Estimated by a model fitted to DFT

Cmcm NiB(010) on Pbcn Rh2S3(010) by surrogate r2SCAN+rVV10 (remark: this method failed a lab check: work of separation) => interface separation energy 1.65 J/m^2
P63/mmc NbSe2(0001) on I4/mmm TiH2(101) by surrogate r2SCAN+rVV10 => interface separation energy 1.18 J/m^2
PtSn(10-10) covered by ScPt3(110) by surrogate r2SCAN+rVV10 => interface separation energy 3.17 J/m^2
Nd2O3(01-11) covered by Ru(10-10) by surrogate r2SCAN+rVV10 (remark: this method failed a lab check: work of separation) => interface separation energy 1.8 J/m^2
IrO2(100) covered by Ru(10-10) by surrogate r2SCAN+rVV10 => interface separation energy 3.52 J/m^2
P42/mnm V8N(110) on P63/mmc AgAlO2(10-10) by surrogate r2SCAN+rVV10 (remark: this method failed a lab check: work of separation) => interface separation energy 3.25 J/m^2
Hf(10-11) covered by VB(010) by surrogate r2SCAN+rVV10 => interface separation energy 5.23 J/m^2
Mo(110) covered by TiSi(001) by surrogate r2SCAN+rVV10 => interface separation energy 3.93 J/m^2